Calculated results with some random noise added

With approximate HSE06, we obtain for a vacancy of Mo next to a vacancy of S in 2H-MoS2 (space group P63/mmc) (remark: v_Mo–v_S(-3) may not be converged) a (2-/3-) charge transition level above the VBM of 1.62 eV. With approximate r2SCAN, we obtain for Ge<sub>i</sub> diffusion in ordered ferroelectric ZrHfO<sub>4</sub> (4+ charge state) a migration barrier E<sub>m</sub> in the [1 0 0] direction of 2.27 eV.